| Crystal | Space group | Functional | E_f [eV atom⁻¹] |
|---|---|---|---|
| Ru₃Cd₃I₂Br₄F₁₂ | C2/m | ML-r2SCAN+rVV10 | -1.63 |
| BaAuSe3 | P21/m | ML-r2SCAN+rVV10 | -0.94 |
| Ni₃Mn₆Rb₄Cs₂Br₂₄ | P1̄ | ML-r2SCAN+U+rVV10 | -1.36 |
| RbScTe₂O₆ | R3̄ | ML-DFT (r2SCAN) | -1.92 |